Surrogate-model predictions

Crystal  Symmetry  System  Method  Migration barrier [eV]
rock-salt TiN  Fm-3m  nitrogen-vacancy-assisted migration of nitrogen-site gallium  ML-r2SCAN meta-GGA  3.65
diamond-cubic Si  Fd-3m  silicon-vacancy-assisted migration of silicon-site calcium, doubly negative  surrogate HSE06 hybrid DFT  2.21
zircon-type HfSiO4  I41/amd  Ar_i migration, net charge 0  ML-estimated HSE06 hybrid DFT  0.14
zinc-blende BN  F-43m  boron-vacancy-assisted migration of boron-site lutetium, triply negative  estimated r2SCAN meta-GGA  3.67
rhombohedral LaAlO3  R-3c  Mo_i migration, doubly positive  ML-r2SCAN meta-GGA  1.6
SiC  F-43m  Ta migration by the vacancy mechanism, 3C, on Si's site, paired with a vacancy of Si, charge -2  ML-estimated r2SCAN meta-GGA  3.69
tetragonal ZrO2  P42/nmc  zirconium-vacancy-assisted migration of zirconium-site barium, net charge -6  ML-estimated r2SCAN meta-GGA  3.16
zinc-blende ZnTe  F-43m  tellurium-vacancy-assisted migration of tellurium-site sulfur, net charge 0  ML-estimated HSE06 hybrid DFT  1.99
rhombohedral YOF  R-3m  W_i migration, singly positive  ML-predicted HSE06 hybrid DFT  2.02
Ge  Fd-3m  Ag migration by the interstitial mechanism, diamond-cubic, charge 0  ML-estimated HSE06 hybrid DFT  0.32
orthorhombic NiSi  Pnma  nickel-vacancy-assisted migration of nickel-site tellurium  ML-predicted r2SCAN meta-GGA  2.43
α-quartz GeO2  P3121  Mo_i migration, triply positive  ML-r2SCAN meta-GGA  1.05